Machine-learning estimates, not calculations

With ML-predicted HSE06 hybrid DFT, we obtain for the Zn(Al)–Se(O) complex in alpha-Al2O3 an E_bind ((Se(O)–Zn(Al))[+4] formed from Se(O)[+3] + Zn(Al)[+1], positive if bound) of 1.62 eV.
With ML-estimated HSE06 hybrid DFT, we obtain for the Ga(As)–Ca(Ga) complex in zincblende GaAs an E_bind (Fermi energy at the conduction band edge, positive if bound) of -0.91 eV.
With ML-HSE06 hybrid DFT, we obtain for the V(Hf)–Lu(Hf) complex in HfO2 (Pca21) an E_bind (Fermi energy at mid-gap, positive if bound) of -0.48 eV.
Calculations on Ba on Zr's site next to Ta on Zr's site in monoclinic ZrO2 (P21/c) with estimated HSE06 hybrid DFT yield an E_bind ((Ba(Zr)–Ta(Zr))[−2] formed from Ba(Zr)[−2] + Ta(Zr)[0], positive if bound) of 0.17 eV.
Calculations on Zr on Si's site next to interstitial C in 4H-SiC (P63mc) with surrogate HSE06 hybrid DFT yield an E_bind ((Zr(Si)–C(i))[−2] formed from Zr(Si)[0] + C(i)[−2], positive if bound) of 1.29 eV.
With estimated r2SCAN meta-GGA, we obtain for Ru migration by the interstitial mechanism in ZnSe (F-43m) (zinc-blende, charge +3) a migration barrier of 1.11 eV.
Calculations on Mo(i) diffusion in bixbyite In2O3 (Ia-3) (2+ charge state) with surrogate HSE06 hybrid DFT yield a migration barrier of 1.56 eV.
Calculations on the N(i)–B(Si) complex in β-Si3N4 with estimated HSE06 hybrid DFT yield an E_bind (Fermi energy at mid-gap, positive if bound) of 0.56 eV.
With ML-HSE06 hybrid DFT, we obtain for Li on Ga's site next to Nb on Ga's site in wurtzite GaN (P63mc) an E_bind ((Li(Ga)–Nb(Ga))[+1] formed from Li(Ga)[−1] + Nb(Ga)[+2], positive if bound) of 1.44 eV.
With surrogate HSE06 hybrid DFT, we obtain for the O(i)–Be(i) complex in zincblende Si0.5Ge0.5 (F-43m) (alloy with ordered site occupancy) an E_bind (neutral defects, positive if bound) of 0.57 eV.
With ML-estimated HSE06 hybrid DFT, we obtain for the V(Ge)–Mg(Ge) complex in alpha-Ge (remark: shallow levels aren't counted) a (0/−1) acceptor level below the conduction band of 0.7 eV.
With estimated HSE06 hybrid DFT, we obtain for W on Ge's site next to a vacancy of O in rutile GeO2 (P42/mnm) an E_bind ((W(Ge)–V(O))[0] formed from W(Ge)[0] + V(O)[0], positive if bound) of 1.23 eV.
Calculations on the Sr(Ga)–P(Ga) complex in InGaZnO4 (P2/m) (alloy with ordered site occupancy) with surrogate HSE06 hybrid DFT (remark: shallow levels aren't counted) yield a (+2/+1) double donor level above the valence band of 0.21 eV.
With ML-r2SCAN meta-GGA, we obtain for Be(i) diffusion in rhombohedral LaAlO3 (R-3c) (2+ charge state) a migration barrier of 1.43 eV.
With ML-estimated r2SCAN meta-GGA, we obtain for Sn(i) diffusion in orthorhombic YF3 (Pnma) (4+ charge state) a migration barrier of 2.02 eV.
With estimated HSE06 hybrid DFT, we obtain for the K(i)–C(O) complex in monoclinic Ga2O3 an E_bind ((C(O)–K(i))[−1] formed from C(O)[−2] + K(i)[+1], positive if bound) of 1.1 eV.